Machine-learning estimates, not calculations

crystal	theory	remark	work of separation [J/m²]
tetragonal CoPt (001)/tetragonal BaZrN₂ (001) interface	surrogate r²SCAN+rVV10	this method failed a lab check: work of separation	1.2
hexagonal Ti₅Si₃ (10-10)/cubic La (100) interface	surrogate r²SCAN+rVV10	-	2.7
P4/nmm BiOF(001) on I-4 Cu2ZnSnS4(001)	surrogate r²SCAN+rVV10	-	0.7
cubic ScPd₃ (110)/orthorhombic BaPdS₂ (110) interface	surrogate r²SCAN+rVV10	this method failed a lab check: work of separation	1.7
zinc-blende ZnTe (111)A/hexagonal Li₃P (0001) interface	surrogate r²SCAN+rVV10	-	1.1
L12 HfIr₃ (100)/hexagonal PtSb (10-10) interface	surrogate r²SCAN+rVV10	-	3
Imm2 Cu2GeTe3(010) on Fm-3m RbBr(110)	surrogate r²SCAN+rVV10	this method failed a lab check: work of separation	0.2
trigonal Ti₃O (0001)/tetragonal GeO₂ (101) interface	surrogate r²SCAN+rVV10	this method failed a lab check: work of separation	7